Estimates, from a fitted model

For each compound: ML-estimated volume per atom [Å³/atom]; ML-estimated thermal conductivity κ [W m⁻¹ K⁻¹]
SrPt$_{4}$Sn$_{12}$: 23.5 11.0
Eu$_{8}$P$_{4}$I$_{9}$N$_{7}$: 26.8 1.64
Yb2CS2O2F2: 14.73 2.56
ZnBi$_{2}$Br$_{2}$O$_{3}$: 19.09 1.05
BaZr$_{2}$Ga$_{2}$O$_{8}$: 14.46 2.37
KSrSb: 38.0 1.45
Na2CrH4(SeO5)2: 11.07 1.54
InO2: 11.99 13.0
Na$_{2}$CuH$_{6}$C$_{4}$N$_{4}$O$_{3}$: 11.70 1.94
Ba$_{3}$CaIrS$_{6}$: 25.5 0.99
PrCoGe$_{2}$O$_{7}$: 12.52 2.48
Rb4SnAs6: 34.3 0.71
AgNd2CuSe4: 23.5 0.81
Ho$_{2}$W$_{3}$O$_{12}$: 14.13 2.28
La$_{8}$In$_{3}$: 33.0 6.8
CaCdSe$_{2}$O$_{6}$: 14.86 1.66
Ca3GdRhO6: 12.88 1.91
DySiAg$_{2}$: 19.04 18.4
Rh$_{2}$CrB$_{6}$ (space group #55): 8.58 20.4
Nd$_{2}$B$_{6}$H$_{6}$S$_{15}$: 18.36 1.62
Sr10Ru2C19O9: 15.44 2.37
Cs$_{2}$MoSe$_{4}$: 37.0 0.77
NaSe$_{2}$NO$_{4}$F$_{2}$ (space group #14): 14.86 1.01
M-fergusonite praseodymium niobate: 13.50 2.79
strontium gadolinium tantalate: 14.32 2.50
SrAuAsF$_{10}$: 15.43 0.90
GdTi$_{4}$Ge$_{4}$O$_{7}$: 13.74 6.3
ordered SrTiSi$_{0.5}$Ge$_{0.5}$O$_{5}$: 12.41 1.90
TlSiHO$_{3}$: 14.32 1.32
LaSn$_{3}$Ru$_{2}$: 21.8 3.54
AlAgH8C4Cl4 (space group Pc): 14.74 1.20
Co$_{2}$PtTiO$_{6}$: 10.32 4.24